Estimates, from a fitted model

Columns: ML-estimated volume per atom [Å³ per atom]; ML-estimated modulus of compression [gigapascals]; ML-estimated highest phonon frequency [cm-1]
Ba2HoHf3OsO7 15.03 150 633
NdP2Rh2 16.07 150 414
CsH6O7F 12.04 16 2878
MgCr0.94Rh1.06O4 10.65 170 664
orthorhombic Gd4S3O4 (Amm2, orthorhombic) 17.59 100 540
La4Mn4Br5 26.9 35 226
Cs3P4Au 33.3 18 471
HfMoTe4 26.8 37 252
Ag2Hg7Mn8S6 19.90 56 288
HS6OCl5 23.3 9 1545
BaI2·2H2O 18.78 20 2524
MnPb2 23.6 43 134
Sr3CdS 34.2 30 169
Zr6H2S6O31 13.76 60 1862
orthorhombic K3Au7 (Cmmm, orthorhombic) 24.9 47 165
CuAl0.9In0.1Se2 21.8 71 376
CuNiO2 9.90 150 596
NaTl2In5GeSe11 28.5 26 282
Rb2AgSbSe4 32.2 17 245
Hf6ZnAs4 18.29 140 272
Gd3Sc5O12 12.62 170 691
GeF (P-3m1) 17.90 19 441
Ba2YAlS5 25.9 51 487
Pr2ZnB10O19 9.91 120 1467
Ba4LiMo0.01W1.99N7 18.25 73 1016
C3LiMnN3O 14.80 34 2094
LiMo5Fe4O20 13.64 80 930
Ca2Bi2O2S3 21.4 49 564
SmHf3PF18 14.71 46 797
monoclinic SrEr2Ti3O10 (P2_1/m, monoclinic) 11.96 170 827
Ca6Ga7O16 13.37 110 766
Y0.06Tm0.94Al2 19.92 90 329